These calculated values have been blurred a little, so none is exact

approximate HSE06 gives the complex formed by La incorporated on the Hf sublattice and Sc incorporated on the Hf sublattice in baddeleyite-type hafnium oxide (remark: the host may rearrange around La_Hf–Sc_Hf(0)) a charge-state transition level (0/2-) referenced to the VBM of 1.18 eV.